MoPt$_{6}$Zn (space group P4/mmm) was studied in ML-r²SCAN, where its bulk modulus equals 256 GPa. P63/mmc Cr2AlC(0001) on Pca21 ZrO2(110) was studied in ML-r2SCAN+rVV10 (remark: this method failed a lab check), where its work of separation equals 2.27 J/m². the (100) Ti surface (space group Pm-3n) was studied in ML-RPBE, where its adsorption energy of CO by RPBE equals -3.51 eV. the W-terminated ditungsten boride (001)–titanium (0001) interface was studied in ML-r2SCAN+rVV10 (remark: this method failed a lab check), where its work of separation equals 5.47 J/m². Within ML-r2SCAN+U, AcZrNi$_{3}$OsO$_{11}$ (space group P-1) is found to have a formation energy of -2.02 eV/atom. In$_{2}$O$_{3}$-GeO$_{2}$-SnO$_{2}$-ZrO$_{2}$ glass (molar ratio 32.5:30.5:23.8:13.2) was studied in ML-r2SCAN+rVV10 (remark: a learned potential made the glass), where its formation energy equals -1.97 eV/atom. Within ML-r2SCAN+U, La$_{2}$ZnNiO$_{6}$ (space group R-3) is found to have a bulk modulus of 174 GPa. Within ML-HSE, Ag$_{2}$ZrS$_{3}$ (space group Cc) is found to have an estimated band gap of 1.78 eV. a perovskite yttrium scandate (001)/hexagonal tungsten disulfide (0001) stack was studied in ML-r2SCAN+rVV10 with HSE06 band edges, where its valence offset (film less substrate) equals -1.05 eV. Within ML-r2SCAN+rVV10, KLiAg$_{2}$Cl$_{4}$ (space group I222) is found to have a hole mass of 0.75 m_e. crystalline Cu$_{3}$Pd on an amorphous alumina substrate was studied in ML-r²SCAN (remark: a learned potential made the glass; this method failed a lab check), where its effective work function equals 4.80 eV. the aluminum antimonide/cadmium telluride heterojunction, (001) orientation, at the in-plane lattice constant of Hg$_{0.625}$Mg$_{0.375}$Se was studied in ML-HSE06+SOC (remark: this method failed a lab check), where its hole barrier from the first layer into the second equals 0.20 eV. an orthorhombic TcP$_{3}$ (100)/hexagonal CaAgAs (10-10) stack was studied in ML-r2SCAN+rVV10 with HSE06 band edges, where its valence offset (film less substrate) equals -0.81 eV. Within ML-r2SCAN+rVV10, WSSe monolayer (S side down)/Nb$_{2}$CS$_{2}$ is found to have a unrelaxed work of separation of 0.34 J/m². BaNa3V4Fe6O22 (space group P3) was studied in ML-r²SCAN, where its formation energy equals -2.16 eV/atom. the LaAl$_{0.25}$Sc$_{0.75}$O$_{3}$/potassium niobate heterojunction, (001) orientation, at the in-plane lattice constant of SrTiO$_{3}$ was studied in an ML model of a dielectric-dependent hybrid+SOC (remark: this method failed a lab check), where its hole barrier from the first layer into the second equals 0.08 eV. Within ML-r2SCAN+rVV10 with HSE06 band edges, the lead tungstate (101)–zinc (0001) interface is found to have an electron barrier of 1.79 eV. Within ML-r²SCAN, amorphous Sb23As16Se61 (remark: a learned potential made the glass) is found to have a static dielectric constant of 19.7. a bilayer of LuTe$_{2}$Cd was studied in ML-r2SCAN+rVV10 (remark: this method failed a lab check), where its work of separation equals 0.349 J/m². Within ML-r²SCAN, the (110) C$_{16}$H$_{11}$N$_{3}$ surface (space group P-1) is found to have an ionization potential of 5.32 eV. A vacancy on the Se sublattice in ZrSe$_{3}$ (space group P2$_{1}$/m) (defect formation energy minimized over growth conditions) was studied in ML-r2SCAN+rVV10 with HSE06 band edges (remark: further charges may be stable), where its formation energy with Fermi level in mid gap equals 0.53 eV. SnO$_{2}$-In$_{2}$O$_{3}$-SiO$_{2}$-HfO$_{2}$ glass (molar ratio 63.5:19.8:12:4.8) was studied in ML-r2SCAN+rVV10 (remark: a learned potential made the glass), where its density equals 6.40 g/cm³. Within ML-r2SCAN+rVV10, amorphous Ge21Se62Te17 (remark: a learned potential made the glass) is found to have a formation energy of -0.10 eV/atom. Within ML-r²SCAN, NiZn on AlP(001) is found to have an interface energy of 0.88 J/m². Within an ML model of a learned potential, amorphous Si77Ta23 oxynitride with 16% N is found to have a density of 3.56 g/cm³. Within ML-r²SCAN, H in Ir at 900 K is found to have a free energy of segregation to grain boundaries of -0.53 eV. Within ML-HSE, an O dopant on an As site in As$_{2}$S$_{3}$ (space group P2$_{1}$/c) (remark: further charges may be stable) is found to have a transition level above valence band (+1/0) of 1.01 eV. RaLaFeHfO$_{6}$ (space group P2$_{1}$) was studied in ML-r2SCAN+U, with HSE06's ε∞, where its static dielectric constant equals 34.7. Ir(001) on SrSnO3(001) (orthorhombic perovskite structure) was studied in ML-r2SCAN+rVV10 with HSE06 band edges, where its electron barrier equals 0.68 eV. Within ML-r²SCAN, Zr$_{5}$Mn$_{3}$V$_{6}$Sb$_{12}$ (space group C2/m) is found to have a formation energy of -0.47 eV/atom. Se$_{59}$Ge$_{23}$As$_{11}$In$_{7}$ glass was studied in ML-r2SCAN+rVV10 (remark: a learned potential made the glass), where its Young's modulus equals 20.3 GPa. WO$_{3}$-SnO$_{2}$ glass (molar ratio 53:47) was studied in ML-r2SCAN with HSE06's shift (remark: a learned potential made the glass; this method failed a lab check), where its estimated Tauc gap equals 3.87 eV.